# Values estimated by a neural network

Calculations on amorphous 38La₂O₃-27.3Al₂O₃-34.7ZrO₂ (mol%) with ML-DFT (r2SCAN) (remark: a learned potential made the glass) yield a static relative permittivity ε_r of 19.9.
With ML-DFT (r2SCAN), we obtain for amorphous 47.3In₂O₃-29ZnO-18.3ZrO₂-5.3Ga₂O₃ (mol%) (remark: a learned potential made the glass) a static relative permittivity ε_r of 16.6.